All results below come from a machine-learned surrogate that estimates what the named method would give; none is a calculation or measurement. Some random noise has been added.

Turning to NiSi2 on SiGe(001) with the Zn_Si substitutional defect at the interface (remark: an idealized interface), the ML-estimated r2SCAN interface segregation energy (lowest-energy interface site minus semiconductor bulk site) amounts to about -1.2 eV.
The ML-estimated r2SCAN value of the interface segregation energy (referenced to the dopant inside the semiconductor, negative if the best interface site attracts it) for an interstitial iron atom located at the SiGe3(001)/a-Hf0.7Ga0.3O1.85 boundary (remark: an idealized interface; a learned potential made the glass) is -0.77 eV.
[ML-estimated HSE06] The binding energy (positive if they attract) (between neutral defects) for a complex of a Ga atom occupying a Ge lattice site and a Ta atom occupying a Si lattice site in zinc-blende Si0.5Ge0.5 (alloy with ordered site occupancy) is 1.0 eV.
Based on ML-estimated r2SCAN, the interfacial segregation energy for the VH2/Si(001) interface with silver at an interstitial site (remark: an idealized interface) is estimated at -2.1 eV.
For the binding energy (positive if they attract) (between neutral defects) for the Fe-Al pair (Fe_i–Al_Zn) in zinc-blende ZnTe, the ML-estimated HSE06 value is 0.5 eV.
For a single hafnium interstitial held at a single B4V defect in Ge, ML-estimated HSE06 gives the attachment energy (one extra neutral interstitial joining a neutral cluster, positive if bound) as 5.6 eV.
For a system consisting of the strontium-carbon pair (Sr_Al–C_i) in θ-aluminum(III) oxide, the ML-estimated HSE06 Eb (neutral pair from neutral constituents, positive means attraction) is 2.88 eV.
